LuAl<sub>3</sub>SiC<sub>4</sub> [P3m1], (01-12) face / an ML model of the study of adsorption in HSE06 (starting from r²SCAN's structures) / H<sub>2</sub>O adsorption energy (HSE06) -1.20 eV
Ce3PuPt4Se3S [P-1], (1-20) surface / ML-RPBE / H adsorption energy (RPBE) -0.21 eV
GeTeSe<sub>4</sub> [P1], (101) face / ML-r2SCAN / H adsorption energy (r2SCAN) 0.43 eV
Ba<sub>3</sub>Ga<sub>2</sub>C<sub>2</sub> [P2<sub>1</sub>/m], (20-1) face / ML-RPBE / O adsorption energy (RPBE) -1.59 eV
DyTaO4 [P21/c], (100) surface / an ML model of the study of adsorption in HSE06 (starting from r²SCAN's structures) / OH adsorption energy (HSE06) 2.21 eV
MgSnAs<sub>2</sub> [I-42d], (110) face / an ML model of the study of adsorption in HSE06+D4 (starting from r²SCAN's structures) / energy of adsorption of CO from the D4-corrected HSE06 hybrid functional -0.58 eV
Bi<sub>3</sub>GdO<sub>6</sub> [Cmc2<sub>1</sub>], (110) face / ML-RPBE / Cl adsorption energy (RPBE) 0.28 eV
CaPdAu<sub>2</sub> [P4/mmm], (110) face / ML-RPBE / ΔE_OH* (RPBE) -0.31 eV
Hf<sub>3</sub>Bi<sub>2</sub>Se<sub>2</sub> [C2/m], (001) face / ML-r2SCAN / S adsorption energy (r2SCAN) -1.38 eV
Ta2MnNbN4 [Cmcm], (010) surface / an ML model of the study of adsorption in HSE06+D4 (starting from r²SCAN's structures) / adsorption energy ΔE_S calculated with HSE06+D4 -2.01 eV
Ni<sub>4</sub>Ge<sub>2</sub>In<sub>3</sub>Te<sub>3</sub> [P2<sub>1</sub>], (001) face / an ML model of the study of adsorption in HSE06+D4 (starting from r²SCAN's structures) / adsorption energy ΔE_H calculated with HSE06+D4 -0.10 eV
CoSn [P63/mmc], (10-12) surface / an ML model of the study of adsorption in HSE06 (starting from r²SCAN's structures) / hydrogen adsorption energy calculated with the HSE06 hybrid functional -0.70 eV
Cs6AlSb3 [P21/m], (001) surface / an ML model of the study of adsorption in HSE06 (starting from r²SCAN's structures) / CO adsorption energy (HSE06) -0.25 eV
Cu<sub>2</sub>LaTe [Pmn2<sub>1</sub>], (011) face / ML-r2SCAN / F adsorption energy (r2SCAN) -2.49 eV
MgPb(BO<sub>3</sub>)<sub>2</sub> [R-3], (11-23) face / an ML model of the study of adsorption in HSE06 (starting from r²SCAN's structures) / oxygen adsorption energy calculated with the HSE06 hybrid functional 3.63 eV
AgAu<sub>2</sub>In<sub>2</sub> [Pmmn], (010) face / ML-RPBE / N adsorption energy (RPBE) 2.04 eV